Approximate values from a learned model (not first-principles results).

[ML-DFT (r2SCAN)] rhombohedral LaNi2RuGa4 (space group R-3m): bare intraband plasma frequency ħω_p = 4.0 eV
[ML-DFT (r2SCAN)] trigonal Sc2ZrN2 (space group P-3m1): bare intraband plasma frequency ħω_p = 3.1 eV
[ML-DFT (r2SCAN)] tetragonal Ca3Cd2Al (space group P4/mmm): bare intraband plasma frequency ħω_p = 5.6 eV
[ML-DFT (r2SCAN)] rhombohedral Zr2CuAs (space group R-3m): bare intraband plasma frequency ħω_p = 3.7 eV
[ML-DFT (r2SCAN)] monoclinic Sr3LaZn2Cu3Rh6 (space group P2/c): bare intraband plasma frequency ħω_p = 2.7 eV
[ML-DFT (r2SCAN)] Rh2NiP (space group Pmc21): bare intraband plasma frequency ħω_p = 2.8 eV
[ML-DFT (r2SCAN)] orthorhombic Ba9Ga4Sn2Au6 (space group Immm): bare intraband plasma frequency ħω_p = 1.8 eV
[ML-DFT (r2SCAN)] Sr2CuAu (space group Pmc21): bare intraband plasma frequency ħω_p = 3.5 eV
[ML-DFT (r2SCAN)] monoclinic MgPd3Ag (space group C2/c): bare intraband plasma frequency ħω_p = 5.1 eV
[ML-DFT (r2SCAN)] monoclinic Fe3Ga4Ge4 (space group C2/m): bare intraband plasma frequency ħω_p = 2.6 eV
[ML-DFT (r2SCAN)] hexagonal Hf4Ta2NbC5Se (space group P63/mmc): bare intraband plasma frequency ħω_p = 3.1 eV
[ML-DFT (r2SCAN)] orthorhombic Fe3Ni5 (space group Cmmm): bare intraband plasma frequency ħω_p = 6.4 eV
[ML-DFT (r2SCAN)] MnNi2Sb (space group Fm-3m): bare intraband plasma frequency ħω_p = 5.5 eV
[ML-DFT (r2SCAN)] trigonal MgPt2Zn3Sn2 (space group P3m1): bare intraband plasma frequency ħω_p = 5.1 eV
[ML-DFT (r2SCAN)] triclinic HfNb9Cr2Re3Au6 (space group P-1): bare intraband plasma frequency ħω_p = 2.7 eV
[ML-DFT (r2SCAN)] tetragonal ScCdSbTe (space group P4/mmm): bare intraband plasma frequency ħω_p = 3.2 eV
[ML-DFT (r2SCAN)] rhombohedral YSc2PdIn4 (space group R-3m): bare intraband plasma frequency ħω_p = 3.3 eV
[ML-DFT (r2SCAN)] Fe4RuIr3 (space group I4/mmm): bare intraband plasma frequency ħω_p = 3.7 eV
[ML-DFT (r2SCAN)] NbNi12Sn3 (space group P4/mmm): bare intraband plasma frequency ħω_p = 2.1 eV
[ML-DFT (r2SCAN)] tetragonal SnPd2In4 (space group I4/mmm): bare intraband plasma frequency ħω_p = 5.7 eV
[ML-DFT (r2SCAN)] tetragonal Sr2Pd3Sn4Bi (space group P-4m2): bare intraband plasma frequency ħω_p = 3.8 eV
[ML-DFT (r2SCAN)] tetragonal Y3Mg16Ti2In4Ge (space group P4mm): bare intraband plasma frequency ħω_p = 2.6 eV
[ML-DFT (r2SCAN)] tetragonal VIr3As2 (space group P4/mmm): bare intraband plasma frequency ħω_p = 3.9 eV
[ML-DFT (r2SCAN)] orthorhombic CaPtCu (space group Imma): bare intraband plasma frequency ħω_p = 4.0 eV
[ML-DFT (r2SCAN)] tetragonal CaZr2Co2 (space group P4/mbm): bare intraband plasma frequency ħω_p = 2.4 eV
[ML-DFT (r2SCAN)] hexagonal LaZr2CrCu2Rh3 (space group P-6m2): bare intraband plasma frequency ħω_p = 2.6 eV
[ML-DFT (r2SCAN)] rhombohedral Sr2Pd6SnP (space group R-3m): bare intraband plasma frequency ħω_p = 3.2 eV
[ML-r²SCAN+rVV10] Rb4Cu7Se7 (space group C2221): bare intraband plasma frequency ħω_p = 1.4 eV
[ML-DFT (r2SCAN)] La8MgAl7O24 (space group Pm-3m): bare intraband plasma frequency ħω_p = 1.3 eV
[ML-r²SCAN+rVV10] RbHTe (space group Amm2): bare intraband plasma frequency ħω_p = 4.1 eV
[ML-DFT (r2SCAN)] Au6Ga2Ge (space group C2/m): bare intraband plasma frequency ħω_p = 6.4 eV
[ML-DFT (r2SCAN)] monoclinic La8CoMoPd (space group P2/c): bare intraband plasma frequency ħω_p = 2.1 eV